Machine-learned estimates follow: all values approximate what the named method would give, and none is a calculation or measurement. Some random noise has been added.

The short answer is that the ML-predicted r2SCAN relaxed separation work for polar orthorhombic hafnia-type HfO2(210) coated with Y(0001), with O at 1/3 monolayer coverage at the boundary (remark: not checked against measurements) is 2.27 J/m².
Question: For the Al(111)/tetragonal zirconia-type HfO2(001) interface with 9.4 B atoms per square nanometre (remark: not checked against measurements), what is the impurity-modified work of separation in ML-predicted r2SCAN? Answer: about 1.0 J/m².
At the ML-predicted r2SCAN+rVV10 level, the film-substrate work of separation (including relaxation, with the impurity remaining on the surface where it is more stable) for CuAu(101) on monoclinic tungsten trioxide-type WO3(001) with N at an areal density of 11.1 nm^-2 between them (remark: this method failed a lab check: a work of adhesion's change between two substrates) is about 0.33 J/m².
System: the interface between Cu(111) and Ti-ended Ti2SC(0001) (211 MAX structure) containing F at an areal density of 9.7 nm^-2 (remark: not checked against measurements); functional: ML-predicted r2SCAN; relaxed work of separation: 0.0 J/m².
We consider the interface between Pd(111) and tungsten carbide-type MoC(10-10) containing C at 7.3 atoms per nm² (remark: not checked against measurements), for which the ML-predicted r2SCAN impurity-modified work of separation is about 2.72 J/m2.
